These calculated values have been blurred a little, so none is exact.

In approximate r²SCAN+rVV10 with HSE06 band edges, the electron barrier from the lower sheet into the upper associated with PtS2/WSeTe bilayer is -0.8 eV.
The value we adopt for the approximate r²SCAN solute-vacancy binding energy (positive if they attract) of Co migration by the vacancy mechanism in Ir (Fm-3m, fcc, on Ir's site, paired with a vacancy of Ir) is -0.18 eV.
The approximate r²SCAN+rVV10 with HSE06 band edges data give the hole barrier from the lower sheet into the upper for PtSSe on MoSTe (remark: this method failed a lab check: barrier for holes) as about 1.1 eV.
For Li on Zn's site next to a vacancy of Zn in wurtzite ZnO (P63mc), the transition level above valence band (0/-1) at the approximate PBE0 level of theory is 1.1 eV.
The approximate r²SCAN prediction for the segregation energy (from the interior of Si) of interstitial O at the Si/Si0.75Ge0.25(001) interface (1.66×10¹⁴ cm⁻²) (remark: the alloy is an ordered stand-in; a nearly equal site gives another shift) is about -0.02 eV.
Evaluating the segregation energy (from the interior of GaAs) for selenium substituted for arsenic at the interface of In0.25Ga0.75As grown on GaAs(001) (1.56×10¹⁴ cm⁻²) with approximate r²SCAN gives about -0.09 eV.
In the approximate HSE06 description of Ga on Si's site next to Sn on Ge's site in zinc-blende SiGe (F-43m, an ordered alloy) (remark: Sn_Ge(0) can rearrange into a lower defect), the binding energy (positive if they attract) (between neutral defects) is 0.45 eV.
Density functional theory with approximate HSE06+SOC puts the electron barrier from the first layer into the second for Ge/AlAsSb (Sb content 12.5%) (substrate: GaAs(110)) (remark: this method failed a lab check: barrier for electrons) at 0.0 eV.
